NbIr contact to cadmium telluride (001) / ML-r²SCAN with HSE06 band edges (remark: this method failed a lab check) / n-type Schottky barrier height: 0.53 eV
YGa6 contact to O-terminated diamond(111) / ML-r²SCAN with HSE06 band edges (remark: this method failed a lab check) / n-type Schottky barrier height: 4.39 eV
ZrBi contact to zinc oxide (10-10) / ML-r²SCAN with HSE06 band edges (remark: this method failed a lab check) / n-type Schottky barrier height: -0.44 eV
Fe5Si3 contact to silicon(110) / ML-r²SCAN with HSE06 band edges (remark: this method failed a lab check) / n-type Schottky barrier height: 0.47 eV
Zr5Te4 on InAs(001) / ML-r²SCAN with HSE06 band edges (remark: this method failed a lab check) / n-type Schottky barrier height: -0.42 eV
ZrOs contact to In2AsP(001) / ML-r²SCAN with HSE06 band edges (remark: this method failed a lab check) / n-type Schottky barrier height: -0.15 eV
Ca on AlN(0001) / ML-r²SCAN with HSE06 band edges (remark: this method failed a lab check) / n-type Schottky barrier height: 2.29 eV
LaPd5 on InAlP2(110) / ML-r²SCAN with HSE06 band edges (remark: this method failed a lab check) / n-type Schottky barrier height: 1.18 eV
ErZn12 contact to gallium nitride (0001) / ML-r²SCAN with HSE06 band edges (remark: this method failed a lab check; 4f levels left out) / n-type Schottky barrier height: 1.18 eV
hafnium monosilicide contact to H-terminated diamond(110) / ML-r²SCAN with HSE06 band edges (remark: this method failed a lab check) / n-type Schottky barrier height: 4.82 eV
ScNi2 contact to c-BN(110) / ML-r²SCAN with HSE06 band edges (remark: this method failed a lab check) / n-type Schottky barrier height: 2.89 eV
Ta3B4 contact to aluminum nitride (10-10) / ML-r²SCAN with HSE06 band edges (remark: this method failed a lab check) / n-type Schottky barrier height: 2.59 eV
Ta3B4 contact to CdZnTe2(001) / ML-r²SCAN with HSE06 band edges (remark: this method failed a lab check) / n-type Schottky barrier height: 0.84 eV
YPt2 contact to AlGaN2(10-10) / ML-r²SCAN with HSE06 band edges (remark: this method failed a lab check) / n-type Schottky barrier height: 2.40 eV
Hf5Si3 contact to silicon(001), with Zn segregation / ML-r²SCAN with HSE06 band edges (remark: this method failed a lab check) / n-type Schottky barrier height: 0.33 eV
ErAu contact to gallium arsenide (110) / ML-r²SCAN with HSE06 band edges (remark: this method failed a lab check; 4f levels left out) / n-type Schottky barrier height: 0.46 eV
ZrPt3 on AlN(0001) / ML-r²SCAN with HSE06 band edges (remark: this method failed a lab check) / n-type Schottky barrier height: 3.12 eV
HfGa3 contact to germanium(111) / ML-r²SCAN with HSE06 band edges (remark: this method failed a lab check) / n-type Schottky barrier height: 0.56 eV
CaAu5 contact to beryllium telluride (001) / ML-r²SCAN with HSE06 band edges (remark: this method failed a lab check) / n-type Schottky barrier height: 1.60 eV
rhodium ditelluride contact to aluminum nitride (10-10) / ML-r²SCAN with HSE06 band edges (remark: this method failed a lab check) / n-type Schottky barrier height: 3.02 eV
AuGa contact to germanium(111) / ML-r²SCAN with HSE06 band edges (remark: this method failed a lab check) / n-type Schottky barrier height: 0.70 eV
PtZn contact to zinc oxide (000-1) / ML-r²SCAN with HSE06 band edges (remark: this method failed a lab check) / n-type Schottky barrier height: 0.14 eV
ScNi contact to 4H-SiC(000-1) / ML-r²SCAN with HSE06 band edges (remark: this method failed a lab check) / n-type Schottky barrier height: 1.35 eV
LaGa2 on diamond(111) / ML-r²SCAN with HSE06 band edges (remark: this method failed a lab check) / n-type Schottky barrier height: 3.95 eV
TiIr contact to aluminum antimonide (001) / ML-r²SCAN with HSE06 band edges (remark: this method failed a lab check) / n-type Schottky barrier height: 0.92 eV
Zr2Rh contact to 3C-SiC(001) / ML-r²SCAN with HSE06 band edges (remark: this method failed a lab check) / n-type Schottky barrier height: 0.42 eV
tungsten digermanide contact to SiGe(001) / ML-r²SCAN with HSE06 band edges (remark: this method failed a lab check) / n-type Schottky barrier height: 0.72 eV
TiAl3 on GaSb(001) / ML-r²SCAN with HSE06 band edges (remark: this method failed a lab check) / n-type Schottky barrier height: 0.34 eV
dititanium nitride contact to InGaP2(001) / ML-r²SCAN with HSE06 band edges (remark: this method failed a lab check) / n-type Schottky barrier height: 0.79 eV
ScGa3 contact to zinc oxide (000-1) / ML-r²SCAN with HSE06 band edges (remark: this method failed a lab check) / n-type Schottky barrier height: -0.04 eV
LaIr2 on Si(110), with segregated Al / ML-r²SCAN with HSE06 band edges (remark: this method failed a lab check) / n-type Schottky barrier height: 0.59 eV
MgY on Ge(110) / ML-r²SCAN with HSE06 band edges (remark: this method failed a lab check) / n-type Schottky barrier height: 0.58 eV